Values estimated by a neural network for real and hypothetical materials (not calculations).

We ran ML-r2SCAN meta-GGA on MnMo2Nb3 in Cmmm and found that its predicted band gap is 0.00 eV.